ML estimates for known or invented materials (not first-principles results)

## Sr₂GeAl₄ in I4̄2d
ML-DFT (r2SCAN) results
bulk modulus: 49.0 GPa

## Sm3Sc2N3 in P63/mcm
ML-DFT (r2SCAN) results
bulk modulus: 107 GPa

## AcH3 in Fm-3m
ML-DFT (r2SCAN) results
bulk modulus: 68 GPa

## HgPo (mercury polonide) in Fm3̄m
ML-DFT (r2SCAN) results
bulk modulus: 50.6 GPa

## Sr₃Ca₈AgP₈ in P2₁/m
ML-r2SCAN+rVV10 results
bulk modulus: 51.0 GPa

## Fe₄GeP in P4/mmm
ML-DFT (r2SCAN) results
bulk modulus: 133 GPa

## Ca₇Fe₁₃Ni₇Ge₁₄Ir₃Pt₇ in I4̄m2
ML-DFT (r2SCAN) results
bulk modulus: 129 GPa

## Sm₆Nb₃Si₁₈N₃₄ in Pmm2
ML-DFT (r2SCAN) results
bulk modulus: 186 GPa